# Approximate values from a learned model for materials that may not exist (not simulated directly)

formula & symmetry & functional & bulk elastic modulus [GPa] \\
\hline
tetragonal EuAg$_{2}$Al$_{2}$ & I4/mmm, tetragonal & ML-DFT-r2SCAN & 69 \\